amorphous Si0.32Sr0.31Zr0.2Al0.17O1.6 was studied in ML-r2SCAN with HSE06's shift (remark: a learned potential made the glass; this method failed a lab check), where its predicted E_Tauc equals 5.7 eV.

SrYCuPd (C2/m, No. 12) was studied in ML-r2SCAN+rVV10, where its plasma frequency equals 3.4 eV.